ML-r²SCAN+rVV10 with HSE06 band edges gives antisite tellurium on the antimony sublattice in Sb₂Te₃ (antimony telluride) [R-3m] (in the growth that favours it most) (remark: further charges may be stable) a formation energy ΔEf with the Fermi level at the center of the bandgap of 0.60 eV.

ML-r2SCAN predicts that the (20-21) surface of BaRu2O5 [P3m1] has a surface energy per unit area of 0.96 J/m^2.

ML-HSE06 gives C₂H₆O₆Sr [P2₁2₁2₁] a high-frequency dielectric constant of 2.33.

ML-r²SCAN+U+rVV10 gives CoAlMnBaI₇ [I-4] an electron effective mass of 11.0 mₑ.

ML-r2SCAN gives Ni₂LaPN [Immm] a shear elastic modulus of 80 GPa.

ML-r²SCAN+rVV10 predicts that UK₄Te₅ [I4] has a predicted E_gap of 0.62 eV.

ML-r2SCAN gives NbNaB₂O₆ [Cc] an εs of 11.5.

ML-r2SCAN gives SiMn2Ni4 [I4/mmm] a shear elastic modulus of 78 GPa.

ML-r²SCAN+rVV10 predicts that monolayer ZrSe2 on Sb(01-12) has an unrelaxed work of adhesion of 0.36 J/m^2.

ML-r2SCAN gives a (10-14)-oriented Pt₄YRb surface [R-3m] a surface energy per unit area of 0.94 J/m^2.

ML-r2SCAN gives a-Co₀.₅₅Ni₀.₃₇Zr₀.₀₈ (remark: a learned potential made the glass) a dens. of 8.74 g/cm^3.

ML-r²SCAN+rVV10 predicts that Mo(110) on LaInO3(001) (orthorhombic perovskite structure) (remark: this method failed a lab check) has a work of interfacial separation per unit area of 2.78 J/m^2.

ML-r2SCAN gives C₈H₈Br₂ [Cm] an ε∞ (r2SCAN) of 3.05.

an ML model of a dielectric-dependent hybrid+SOC predicts that the β-AlGaO₃–β-AlIn₀.₂₅Ga₀.₇₅O₃ heterointerface grown on β-Al₁.₂₅Ga₀.₇₅O₃(010) (remark: this method failed a lab check) has a VBO (β-AlGaO₃ − β-AlIn₀.₂₅Ga₀.₇₅O₃) of 0.05 eV.

ML-r2SCAN gives Sc₂Sr₃O₅Cl₂ [I4/mmm] a shear elastic modulus of 45.5 GPa.

ML-r²SCAN+rVV10 with HSE06 band edges gives Pb(001) in contact with BaO(001) (rock salt structure) a Schottky barrier height for electrons of 1.45 eV.

ML-r²SCAN+rVV10 with HSE06 band edges predicts that a hexagonal C(0001)/BP(110) stack (remark: this method failed a lab check) has a Schottky barrier height for electrons of 0.84 eV.

ML-r2SCAN predicts that Tb₃Sb₅O₁₂ [I-43m] has a hole mass of 6.1 mₑ.

ML-r²SCAN with HSE06 band edges predicts that substitutional yttrium on the strontium site in GaSr₂GeN [P2₁/m] (remark: further charges may be stable) has a transition level ε(1+/0) measured from the VBM of 0.45 eV.

ML-PBEsol predicts that Nb7Ru [I4/mmm] has a room-temperature resistivity of 10.9 μΩ·cm.

ML-r²SCAN+rVV10 gives a KMgF₃(100)/Ag₄SiO₄(101) stack (remark: this method failed a lab check) an interface separation energy of 0.79 J/m^2.

ML-r²SCAN+rVV10 predicts that the VN(100)/monolayer WS₂ junction has an unrelaxed work of adhesion of 0.57 J/m^2.

ML-r²SCAN+rVV10 predicts that a (116)-oriented Ga₂AgAsS₂ surface [I-4m2] (from the bulk band edges) has an ionisation energy of 5.42 eV.

ML-r²SCAN+rVV10 predicts that In₂Y₅O [Pnma] has a shear elastic modulus of 36.0 GPa.

ML-r2SCAN predicts that a-Ni₀.₈₂Ta₀.₁₃Si₀.₀₅ (remark: a learned potential made the glass) has a dens. of 10.56 g/cm^3.

ML-r2SCAN gives amorphous SiO₂/HfO₂ with a mixed-oxide dipole layer (75% Po, 25% Ti) (remark: a learned potential made the glass; this method failed a lab check; the HfO2 is largely crystalline) a Vt shift of -0.826 V.

ML-r2SCAN predicts that Sn₃Mg₂Li₄S₁₁ [P-1] has an εs of 12.8.

ML-r²SCAN+rVV10 predicts that Rh(111) in contact with NbC(110) (rock salt structure) (remark: this method failed a lab check) has a work of interfacial separation per unit area of 4.91 J/m^2.

ML-HSE06 gives CuNiSe₂O₈ [P-1] a high-frequency dielectric constant of 3.43.

ML-r²SCAN+rVV10 predicts that ULi₂Cs₂Se₄ [C2/m] has a predicted E_gap of 0.75 eV.

ML-r²SCAN with HSE06 band edges predicts that substitutional holmium on the zinc site in ZnCdS₂ [P-4m2] (in the growth that favours it most) (remark: further charges may be stable) has a formation energy ΔEf with the Fermi level at the center of the bandgap of 0.55 eV.

ML-r²SCAN with HSE06 band edges gives a barium-site vacancy in Sn₂BaO₅ [Cmmm] (in the growth that favours it most) (remark: further charges may be stable) a formation energy ΔEf with the Fermi level at the center of the bandgap of 3.34 eV.